Learned estimates of DFT results for known or invented materials.

Compound, Symmetry, Method, Compression modulus [GPa]
V₄Nb₂O₉, P3c1, ML-r2SCAN+U, 180